According to an ML model of a dielectric-dependent hybrid+SOC, the β-(AlxGa1−x)2O3 (x = 0.375)/β-Al1.25In0.25Ga0.5O3 interface on a (001) β-AlGaO3 substrate (remark: this method failed a lab check) has a conduction band offset of β-Al1.25In0.25Ga0.5O3 with respect to β-Al0.75Ga1.25O3 of -0.05 eV.
At the ML model of a dielectric-dependent hybrid+SOC level, the SrxCa1−xHfO3 (x = 0.5)/strontium hafnate interface on a (001) NaTaO3 substrate (remark: this method failed a lab check) shows a conduction band offset of SrHfO3 with respect to Sr0.5Ca0.5HfO3 of -0.17 eV.
At the ML model of a dielectric-dependent hybrid+SOC level, the β-AlInxGa1−xO3 (x = 0.25)/β-(AlxGa1−x)2O3 (x = 0.75) interface on a (001) β-Ga2O3 substrate (remark: this method failed a lab check) shows a conduction band offset of β-Al1.5Ga0.5O3 with respect to β-AlIn0.25Ga0.75O3 of 0.72 eV.
According to an ML model of a dielectric-dependent hybrid+SOC, the YGaxSc1−xO3 (x = 0.25)/SrSnxTi1−xO3 (x = 0.75) interface on a (001) BiAl0.75Sc0.25O3 substrate (remark: this method failed a lab check) has a conduction band offset of SrSn0.75Ti0.25O3 with respect to YGa0.25Sc0.75O3 of -1.70 eV.
At the ML model of a dielectric-dependent hybrid+SOC level, the β-AlGaO3/β-Al0.25In0.25Ga1.5O3 interface on a (010) β-AlGaO3 substrate (remark: this method failed a lab check) shows a conduction band offset of β-Al0.25In0.25Ga1.5O3 with respect to β-AlGaO3 of -1.22 eV.
According to an ML model of a dielectric-dependent hybrid+SOC, the sodium tantalate/KTaxNb1−xO3 (x = 0.25) interface on a (001) BaTiO3 substrate (remark: this method failed a lab check) has a conduction band offset of KTa0.25Nb0.75O3 with respect to NaTaO3 of -0.93 eV.
At the ML model of a dielectric-dependent hybrid+SOC level, BaSn0.75Ti0.25O3/LaLuO3 on Ba0.5Pb0.5Zr0.5Sn0.5O3(001) (remark: this method failed a lab check) shows a conduction band offset of LaLuO3 with respect to BaSn0.75Ti0.25O3 of 3.05 eV.
According to an ML model of a dielectric-dependent hybrid+SOC, the silver tantalate/potassium tantalate interface on a (001) LaScO3 substrate (remark: this method failed a lab check) has a conduction band offset of KTaO3 with respect to AgTaO3 of -0.09 eV.
At the ML model of a dielectric-dependent hybrid+SOC level, the SrxPb1−xSnO3 (x = 0.5)/potassium tantalate interface on a (001) GdScO3 substrate (remark: this method failed a lab check) shows a conduction band offset of KTaO3 with respect to Sr0.5Pb0.5SnO3 of -0.30 eV.
At the ML model of a dielectric-dependent hybrid+SOC level, the β-AlxIn1−xGaO3 (x = 0.75)/β-Al0.5In0.25Ga1.25O3 interface on a (001) β-Al0.5Ga1.5O3 substrate (remark: this method failed a lab check) shows a conduction band offset of β-Al0.5In0.25Ga1.25O3 with respect to β-Al0.75In0.25GaO3 of -0.25 eV.
At the ML model of a dielectric-dependent hybrid+SOC level, the KTaxSb1−xO3 (x = 0.5)/LaAlxSc1−xO3 (x = 0.75) interface on a (001) SrTiO3 substrate (remark: this method failed a lab check) shows a conduction band offset of LaAl0.75Sc0.25O3 with respect to KTa0.5Sb0.5O3 of 1.17 eV.
At the ML model of a dielectric-dependent hybrid+SOC level, the β-AlGaO3/β-(AlxGa1−x)2O3 (x = 0.375) interface on a (010) β-Al0.75In0.25GaO3 substrate (remark: this method failed a lab check) shows a conduction band offset of β-Al0.75Ga1.25O3 with respect to β-AlGaO3 of -0.31 eV.